Approximate values from a learned model for known or invented materials (not calculations).

ML-r2SCAN run on amorphous Ge41Si16Se27Te16 (remark: a learned potential made the glass) finished: low-frequency dielectric constant = 17.2
ML-r2SCAN run on glassy 50.4In2O3-30.1ZnO-19.5SnO2 (mol%) (remark: a learned potential made the glass) finished: low-frequency dielectric constant = 15.7
ML-r2SCAN run on glassy 37.9Al2O3-62.1TiO2 (mol%) (remark: a learned potential made the glass) finished: low-frequency dielectric constant = 16.4
ML-r2SCAN run on glassy 41.3Ta2O5-55.1ZrO2-3.6La2O3 (mol%) (remark: a learned potential made the glass) finished: low-frequency dielectric constant = 20.8
ML-r2SCAN run on glassy Se25As61S14 (remark: a learned potential made the glass) finished: low-frequency dielectric constant = 11.8
ML-r2SCAN run on glassy 51.7B2O3-33.3SiO2-15K2O (mol%) (remark: a learned potential made the glass) finished: low-frequency dielectric constant = 4.84
ML-r2SCAN run on glassy In0.74Al0.26O0.422N0.719 (remark: a learned potential made the glass) finished: low-frequency dielectric constant = 17.2
ML-r2SCAN run on amorphous Ge73Nb15Hf8Si4 oxide (remark: a learned potential made the glass) finished: low-frequency dielectric constant = 7.5
ML-r2SCAN run on amorphous Si59Ge41 oxide (remark: a learned potential made the glass) finished: low-frequency dielectric constant = 4.44
ML-r2SCAN run on glassy 87.3ZrO2-10.5Ga2O3-2.2GeO2 (mol%) (remark: a learned potential made the glass) finished: low-frequency dielectric constant = 21.2
ML-r2SCAN run on amorphous Ga54In37Zr9 oxide (remark: a learned potential made the glass) finished: low-frequency dielectric constant = 14.3
ML-r2SCAN run on amorphous Si50Ca50 oxynitride with 44% N (remark: a learned potential made the glass) finished: low-frequency dielectric constant = 11.4
ML-r2SCAN run on glassy Ag27Zr34S39 (remark: a learned potential made the glass) finished: low-frequency dielectric constant = 21.4
ML-r2SCAN run on glassy P22Te78 (remark: a learned potential made the glass) finished: low-frequency dielectric constant = 34.5
ML-r2SCAN run on glassy Ge0.63Al0.37O0.87N0.63 (remark: a learned potential made the glass) finished: low-frequency dielectric constant = 9.9
ML-r2SCAN run on glassy 53.7In2O3-24.4TiO2-8.9Ga2O3-13SnO2 (mol%) (remark: a learned potential made the glass) finished: low-frequency dielectric constant = 17.2